# Properties predicted by machine learning for materials that may not exist

Pd8Nb2P (Immm)
functional: ML-r²SCAN
cohesive energy: 4.89 eV/atom

Ba4AgAuC (C2/m)
functional: ML-r²SCAN
cohesive energy: 3.38 eV/atom